Estimates, from a fitted model

For each compound: ML-estimated thermal expansion coefficient [ppm/K]; ML-estimated bulk modulus B [GPa]
MgAg0.874Na0.076Sb: 20.1, 51
LiAl(SnO3)2: 8.4, 162
Ca3.39Dy0.61Bi3: 16.3, 41.2
Fe2GeO5: 8.1, 157
Al0.9738Sn0.0622Ni0.916Pt0.046: 13.1, 157
K0.94Na0.06MgF3: 19.5, 75
Nd2FeO4: 10.1, 135
Ir0.87Re0.13: 6.1, 355